Rough figures, taken from calculations and perturbed at random

## diamond cubic Si in Fd-3m, Pt_Si-Te_Si complex
approximate HSE06 results
reaction energy gain for Pt_Si(0) + Te_Si(+1) → Pt_Si–Te_Si(+1): 1.08 eV

## alpha-quartz SiO2, As_Si-V_Si pair
approximate HSE06 results
pair binding energy at total charge 0: 2.28 eV

## baddeleyite-type HfO2, nearest-neighbour configuration of the Sn_Hf substitutional defect and the Al_Hf substitutional defect
approximate HSE06 results
binding energy at E_F = mid-gap: 0.29 eV

## 4H-SiC, nearest-neighbour configuration of Sc on the Si sublattice and the N-on-C substitution
approximate HSE06 results
neutral complex dissociation energy: 4.67 eV

## α-Al2O3, Hf_Al-V_O complex
approximate HSE06 results
binding energy (positive if they attract) (Hf_Al(0) + v_O(0) → Hf_Al–v_O(0)): 2.05 eV

## wurtzite GaN in P63mc, B occupying one Ga site paired with the Li-on-Ga substitution at nearest-neighbour distance
approximate HSE06 results
remark: the host may rearrange around B_Ga–Li_Ga(+1)
binding energy of the +1 complex: 1.09 eV